Formula, Symmetry, Functional, Remark, Result
AlO(OH), #186, ML-DD-r2SCANH with spin-orbit coupling, -, predicted E_g 10.03 eV
Tc4InAl, Cmmm, ML-DFT-r2SCAN, -, bulk modulus B_0 228 GPa
a-Ge25Sb26Se49, -, ML-DFT-r2SCAN, a learned potential made the glass, static relative permittivity 22.7
Zr3Zn2Ga, #65, ML-DFT-r2SCAN, -, plasma energy ħω_p 3.30 eV
yttrium in contact with H-terminated diamond(001), -, ML-DFT-r2SCAN, -, interfacial energy 1.00 J/m²
BeCo2O4, #227, "ML-r2SCAN, quasi-harmonic to first order", -, r²SCAN orientation-averaged coefficient of linear thermal expansion at 300 K 4.9 ×10⁻⁶ K⁻¹
SrNi4Zn2, #139, ML-DFT-r2SCAN, -, bulk modulus B_0 109 GPa
CoTlV2O7, P1, ML-r2SCAN+U and HSE06, -, static k value 14.1